compound  method  remark  electron barrier from the first layer into the second [eV]
Sr0.5Ba0.5TiO3–PbGe0.5Hf0.5O3 heterointerface, (001) orientation, at the in-plane lattice constant of BaHf0.25Ti0.75O3  an ML model of a dielectric-dependent hybrid + SOC  this method failed a lab check  0.55
PbZrO3–Ba0.5Pb0.5Hf0.75Ti0.25O3 heterointerface, (001) orientation, at the in-plane lattice constant of SrHfO3  an ML model of a dielectric-dependent hybrid + SOC  this method failed a lab check  -0.05
β-Al0.25In0.25Ga1.5O3/β-AlGaO3 on β-Al0.5Ga1.5O3(−201)  an ML model of a dielectric-dependent hybrid + SOC  this method failed a lab check  0.78
β-AlGaO3–β-In0.5Al0.5GaO3 heterointerface, (010) orientation, at the in-plane lattice constant of β-Al0.5Ga1.5O3  an ML model of a dielectric-dependent hybrid + SOC  this method failed a lab check  -1.30
NaNb0.75Ta0.25O3–Pb0.5Sr0.5SnO3 heterointerface, (001) orientation, at the in-plane lattice constant of KNbO3  an ML model of a dielectric-dependent hybrid + SOC  this method failed a lab check  0.59
SrGeO3/PbTi0.25Ge0.75O3 on Ca0.5Pb0.5Zr0.5Ge0.5O3(001)  an ML model of a dielectric-dependent hybrid + SOC  this method failed a lab check  1.30
β-AlGa0.75In0.25O3–β-Al0.5In0.25Ga1.25O3 heterointerface, (010) orientation, at the in-plane lattice constant of β-Al0.25Ga1.75O3  an ML model of a dielectric-dependent hybrid + SOC  this method failed a lab check  -0.40
Bi0.5La0.5ScO3–SrSn0.25Zr0.75O3 heterointerface, (001) orientation, at the in-plane lattice constant of PrScO3  an ML model of a dielectric-dependent hybrid + SOC  this method failed a lab check  1.22
β-AlGa0.5In0.5O3–β-Al0.75In0.5Ga0.75O3 heterointerface, (010) orientation, at the in-plane lattice constant of β-Ga2O3  an ML model of a dielectric-dependent hybrid + SOC  this method failed a lab check  -0.08
YInO3–Bi0.5La0.5GaO3 heterointerface, (001) orientation, at the in-plane lattice constant of SrTiO3  an ML model of a dielectric-dependent hybrid + SOC  this method failed a lab check  -0.38
Pb0.5Sr0.5SnO3–KSb0.75Nb0.25O3 heterointerface, (001) orientation, at the in-plane lattice constant of Sr0.5Pb0.5ZrO3  an ML model of a dielectric-dependent hybrid + SOC  this method failed a lab check  -1.38
β-In0.25Al0.75GaO3–β-Al1.25In0.25Ga0.5O3 heterointerface, (001) orientation, at the in-plane lattice constant of β-Al0.5Ga1.5O3  an ML model of a dielectric-dependent hybrid + SOC  this method failed a lab check  0.23
LaSc0.25Al0.75O3–PbTiO3 heterointerface, (001) orientation, at the in-plane lattice constant of CaTiO3  an ML model of a dielectric-dependent hybrid + SOC  this method failed a lab check  -2.51
β-Ga1.5Al0.5O3–β-In0.25Al0.75GaO3 heterointerface, (001) orientation, at the in-plane lattice constant of β-Al1.25Ga0.75O3  an ML model of a dielectric-dependent hybrid + SOC  this method failed a lab check  -0.02
β-AlGaO3/β-Al1.5Ga0.5O3 on β-Ga2O3(001)  an ML model of a dielectric-dependent hybrid + SOC  this method failed a lab check  0.37
LaSc0.5Al0.5O3–NaSb0.5Ta0.5O3 heterointerface, (001) orientation, at the in-plane lattice constant of PbHfO3  an ML model of a dielectric-dependent hybrid + SOC  this method failed a lab check  -1.93
BaSn0.5Hf0.5O3–PbSnO3 heterointerface, (001) orientation, at the in-plane lattice constant of SrZr0.75Sn0.25O3  an ML model of a dielectric-dependent hybrid + SOC  this method failed a lab check  -2.68
Sr0.5Ba0.5TiO3–AgNbO3 heterointerface, (001) orientation, at the in-plane lattice constant of SrHfO3  an ML model of a dielectric-dependent hybrid + SOC  this method failed a lab check  -0.45
KTa0.75Nb0.25O3/LaAl0.5In0.5O3 on NaNbO3(001)  an ML model of a dielectric-dependent hybrid + SOC  this method failed a lab check  2.99
Ba0.5Pb0.5HfO3/BaGeO3 on PbSnO3(001)  an ML model of a dielectric-dependent hybrid + SOC  this method failed a lab check  -2.83
PbZr0.25Sn0.75O3/Ba0.5Ca0.5TiO3 on BiAl0.25Sc0.75O3(001)  an ML model of a dielectric-dependent hybrid + SOC  this method failed a lab check  -0.55
NaSb0.75Ta0.25O3–PbTi0.75Hf0.25O3 heterointerface, (001) orientation, at the in-plane lattice constant of AgTa0.25Sb0.75O3  an ML model of a dielectric-dependent hybrid + SOC  this method failed a lab check  -0.02
BiScO3–PbHfO3 heterointerface, (001) orientation, at the in-plane lattice constant of GdScO3  an ML model of a dielectric-dependent hybrid + SOC  this method failed a lab check  -0.32
SrSnO3–SrHfO3 heterointerface, (001) orientation, at the in-plane lattice constant of Sr0.5Pb0.5ZrO3  an ML model of a dielectric-dependent hybrid + SOC  this method failed a lab check  2.47
Sr0.5Pb0.5SnO3/Ca0.5Pb0.5SnO3 on Sr0.5Pb0.5SnO3(001)  an ML model of a dielectric-dependent hybrid + SOC  this method failed a lab check  0.20
β-AlIn0.25Ga0.75O3/β-Al1.25In0.5Ga0.25O3 on β-Ga2O3(−201)  an ML model of a dielectric-dependent hybrid + SOC  this method failed a lab check  0.01
NaNbO3/Na0.5Ag0.5SbO3 on KTa0.5Sb0.5O3(001)  an ML model of a dielectric-dependent hybrid + SOC  this method failed a lab check  -1.30
LaLuO3–SrSnO3 heterointerface, (001) orientation, at the in-plane lattice constant of BiGa0.75Sc0.25O3  an ML model of a dielectric-dependent hybrid + SOC  this method failed a lab check  -3.15
β-AlIn0.5Ga0.5O3/β-In0.5Ga1.5O3 on β-Ga2O3(010)  an ML model of a dielectric-dependent hybrid + SOC  this method failed a lab check  -0.54
BaTiO3–Ag0.5K0.5NbO3 heterointerface, (001) orientation, at the in-plane lattice constant of Ba0.5Pb0.5Zr0.5Ge0.5O3  an ML model of a dielectric-dependent hybrid + SOC  this method failed a lab check  -0.35
β-Al0.5In0.25Ga1.25O3–β-Ga1.5Al0.5O3 heterointerface, (010) orientation, at the in-plane lattice constant of β-Al0.75Ga1.25O3  an ML model of a dielectric-dependent hybrid + SOC  this method failed a lab check  0.31
PbSn0.5Zr0.5O3–PbZrO3 heterointerface, (001) orientation, at the in-plane lattice constant of Ba0.5Ca0.5Zr0.75Ti0.25O3  an ML model of a dielectric-dependent hybrid + SOC  this method failed a lab check  0.32